Machine-learning estimates, not calculations

ML-predicted r2SCAN+rVV10 gives a RuAl₂(111)/calcium oxide (100) junction an interface separation energy of 1.36 J/m^2. ML-predicted r2SCAN+rVV10 predicts that a titanium diboride (0001)/iridium oxide (101) junction has an interface separation energy of 6.78 J/m^2. ML-predicted r2SCAN+rVV10 predicts that Cmce Ga(111) on R-3m CaCN2(01-12) (remark: this method failed a lab check: work of separation) has an interface separation energy of 0.61 J/m^2. ML-predicted r2SCAN+rVV10 gives a dinickel silicide (100)/Nb₅Te₄(100) junction an interface separation energy of 1.25 J/m^2. ML-predicted r2SCAN+rVV10 predicts that R-3m PdCoO2(01-15) on P6222 NbSi2(0001) has an interface separation energy of 3.27 J/m^2. ML-predicted r2SCAN+rVV10 predicts that a copper germanium telluride (121)/tungsten ditelluride (001) junction has an interface separation energy of 0.23 J/m^2. ML-predicted r2SCAN+rVV10 predicts that a Ti₂AlN(0001)/NbRh₃(110) junction has an interface separation energy of 5.33 J/m^2. ML-predicted r2SCAN+rVV10 gives a lutetium tantalate (010)/zirconium molybdate (111̄) junction an interface separation energy of 1.65 J/m^2. ML-predicted r2SCAN+rVV10 gives P63/mcm Hf5Si3(10-10) on P42/nmc Zn3P2(100) (remark: this method failed a lab check: work of separation) an interface separation energy of 2.85 J/m^2. ML-predicted r2SCAN+rVV10 gives a TmAu(100)/LaCuO₃(011̄2) junction an interface separation energy of 6.45 J/m^2. ML-predicted r2SCAN+rVV10 predicts that a titanium disilicide (010) [Cmcm]/bismuth orthosilicate (100) junction (remark: this method failed a lab check: work of separation) has an interface separation energy of 1.71 J/m^2. ML-predicted r2SCAN+rVV10 predicts that a rhodium(110)/gallium borate (101̄1) junction (remark: this method failed a lab check: work of separation) has an interface separation energy of 1.21 J/m^2. ML-predicted r2SCAN+rVV10 gives a cadmium oxide (100)/cubic carbon(111) junction an interface separation energy of 1.66 J/m^2. ML-predicted r2SCAN+rVV10 gives the rhenium(0001)–tantalum disilicide (0001) interface (remark: this method has passed no lab check, and failed one on pairs that react) a work of interfacial separation per unit area of 4.68 J/m^2. ML-predicted r2SCAN+rVV10 predicts that a CuAl(112̄)/Mn₂Au(103) junction has an interface separation energy of 2.52 J/m^2. ML-predicted r2SCAN+rVV10 predicts that P6/mmm ThNi2(0001) on Pm-3m ScPt3(111) has an interface separation energy of 3.79 J/m^2.